Estimates for ideal, clean interfaces

According to ML-r²SCAN+rVV10, a film of Pd₂₀Te₇ (112̄0) on Nd₂O₃ (0001) (remark: this method failed a lab check: work of separation) has an interfacial work of separation of 1.06 J/m². At the ML-r²SCAN+rVV10 level, a film of In (101) on CaNb₂O₆ (010) (remark: this method failed a lab check: work of separation) shows an interfacial work of separation of 0.51 J/m². According to ML-r²SCAN+rVV10, a film of LuIr₂ (100) on α-W (100) has an interfacial work of separation of 5.75 J/m². At the ML-r²SCAN+rVV10 level, the N-terminated antiperovskite-structured Ti₃AlN (001)–Pt (001) interface (remark: this method has passed no lab check, and failed one on pairs that react) shows an interfacial work of separation of 4.75 J/m². At the ML-r²SCAN+rVV10 level, the ζ-Fe2N-structured V₂C (110)–AgMg (110) interface (remark: this method has passed no lab check, and failed one on pairs that react) shows an interfacial work of separation of 2.63 J/m². According to ML-r²SCAN+rVV10, Pnma Ni2Ge(101) on R-3m LaCuO2(01-12) (remark: this method failed a lab check: work of separation) has an interfacial work of separation of 1.2 J/m². At the ML-r²SCAN+rVV10 level, a film of BaPd (010) on BaBiO₃ (111) (remark: this method failed a lab check: work of separation) shows an interfacial work of separation of 1.86 J/m². At the ML-r²SCAN+rVV10 level, a film of VB₂ (101̄1) on MnF₂ (100) (remark: this method failed a lab check: work of separation) shows an interfacial work of separation of 0.94 J/m².